MnCuSbIr$_{3}$Rh$_{14}$ in Cmmm by ML-r2SCAN -> estimated energy gap 0.00 eV
Fr$_{2}$AmInS$_{4}$ in Cmcm by ML-r²SCAN+rVV10 -> estimated energy gap 0.25 eV
InBr$_{4}$ in Cmmm by ML-r²SCAN+rVV10 -> estimated energy gap 1.77 eV
MgNi3Si2 in Imm2 by ML-r2SCAN -> estimated energy gap 0.00 eV